Values estimated by a neural network for real and hypothetical materials

When the (102) surface of BaEr2S4 (Pnma) is calculated with ML-r²SCAN (remark: 4f levels left out), the IP is 5.36 eV.
We ran ML-r²SCAN+rVV10 with HSE06 band edges on Fm-3m Pt(110) on Fm-3m Rb2O(110) (remark: this method failed a lab check) and found that its Schottky barrier Φ_n is 1.19 eV.
We ran ML-r²SCAN on orthorhombic Ir3Mo5 (Amm2) and found that its intraband plasma frequency is 4.80 eV.
When monoclinic SnZr3Sr5BaF26 (P21) is calculated with ML-r²SCAN, the bulk elastic modulus is 60 GPa.
We ran ML-r²SCAN+rVV10 with HSE06 band edges on monolayer WSSe (Se side down) on Zr(0001) (remark: this method failed a lab check) and found that its Schottky barrier Φ_n is 0.73 eV.
When tetragonal ordered Rb0.5Cs0.5AgS (P4mm) is calculated with ML-r²SCAN+rVV10, the hole eff. mass is 1.06 m0.
We ran ML-PBEsol on Si5O4N4 (Pmc21) and found that its bulk elastic modulus is 138 GPa.
When Ru3Ta on amorphous HfSiO4 is calculated with ML-r²SCAN (remark: a learned potential made the glass), the unrelaxed work of separation is 1.39 J/m².
When Fm-3m Ag(110) on I4/m Ba2CaWO6(112) is calculated with ML-r²SCAN+rVV10 with HSE06 band edges (remark: this method failed a lab check), the Schottky barrier Φ_n is 0.75 eV.
When monoclinic NaH3SSe (C2/m) is calculated with ML-r²SCAN+rVV10, the bulk elastic modulus is 11.9 GPa.
When tetragonal ordered Hf0.5Ti0.5Ga (P-4m2) is calculated with ML-PBEsol, the formation energy is -0.48 eV per atom.
We ran ML-r²SCAN on BaMg5As4 (P-3m1) and found that its direction-averaged phonon thermal conductivity of the isotopically pure crystal at 300 K from the Boltzmann transport equation with r2SCAN is 1.54 W/(m K).
We ran ML-r²SCAN on a single Cu ↔ V site swap in monoclinic copper pyrovanadate (C2/c) (charge: 0) and found that its close anti-site pair energy is 2.78 eV.
We ran ML-r²SCAN+D3 on amorphous Si21Ge16S63 (remark: a learned potential made the glass) and found that its formation energy is -0.48 eV per atom.
When AlN(10−10) covered by Ni(001) is calculated with ML-r²SCAN+rVV10 with HSE06 band edges, the Schottky barrier Φ_n is 3.22 eV.
We ran ML-r²SCAN+rVV10 on hexagonal MgTe(10-10) on cubic InTe(111) (remark: this method failed a lab check) and found that its interfacial work of separation is 0.55 J/m².
We ran an ML model of a dielectric-dependent hybrid + SOC on β-(Al0.75In0.25)2O3/β-Al0.75In0.5Ga0.75O3 on a (001) β-Al0.25In0.25Ga1.5O3 substrate (remark: this method failed a lab check) and found that its barrier height for holes going from β-Al1.5In0.5O3 to β-Al0.75In0.5Ga0.75O3 is -0.35 eV.
When cubic ScSb(100)/orthorhombic LaAsTe(001) is calculated with ML-r²SCAN+rVV10 with HSE06 band edges (remark: this method failed a lab check), the Schottky barrier Φ_n is 0.15 eV.
We ran ML-r²SCAN and r²SCAN+rVV10 on orthorhombic BiScAs2S6 (Cmc21) and found that its ε_∞ is 9.0.
When Sr0.5Ca0.5TiO3/BiGa0.5Y0.5O3 on a (001) LaAlO3 substrate is calculated with an ML model of a dielectric-dependent hybrid + SOC (remark: this method failed a lab check), the barrier height for electrons going from Sr0.5Ca0.5TiO3 to BiGa0.5Y0.5O3 is 0.92 eV.
When Na2O(111) covered by Tl(0001) is calculated with ML-r²SCAN+rVV10 with HSE06 band edges, the Schottky barrier Φ_n is 1.72 eV.
We ran ML-r²SCAN on the (3 3 1) surface plane of cubic MgCd6O8 (Fm-3m) and found that its surface energy per unit area is 0.99 J/m².
We ran ML-r²SCAN+U and HSE06 on triclinic WNi3PuS2O15 (P-1) and found that its static ε_r is 10.1.
We ran ML-r²SCAN on tetragonal Mg3CaH4N4 (I-42d) and found that its m_e* is 0.40 m0.